Surrogate-model predictions for known or invented materials (not calculations).

[ML-r2SCAN meta-GGA] crystalline Ag3Ta/a-ZrO2 (remark: a learned potential made the glass; this method failed a lab check): gate electrode EWF = 3.85 eV
[ML-r2SCAN meta-GGA] Pd3W/a-ZrO2 (remark: a learned potential made the glass; this method failed a lab check): gate electrode EWF = 4.48 eV
[ML-r2SCAN meta-GGA] Be3Tl on amorphous Al2O3 (remark: a learned potential made the glass; this method failed a lab check): gate electrode EWF = 3.63 eV
[ML-r2SCAN meta-GGA] HfIn/a-ZrO2 (remark: a learned potential made the glass; this method failed a lab check): gate electrode EWF = 3.78 eV
[ML-r2SCAN meta-GGA] Ga3Al/a-SiO2 (remark: a learned potential made the glass; this method failed a lab check): gate electrode EWF = 4.11 eV
[ML-r2SCAN meta-GGA] crystalline Ru3Pd/a-SiO2 (remark: a learned potential made the glass; this method failed a lab check): gate electrode EWF = 4.72 eV
[ML-r2SCAN meta-GGA] LaCd on amorphous Al2O3 (remark: a learned potential made the glass; this method failed a lab check): gate electrode EWF = 3.41 eV
[ML-r2SCAN meta-GGA] W3Ru/a-SiO2 (remark: a learned potential made the glass; this method failed a lab check): gate electrode EWF = 4.24 eV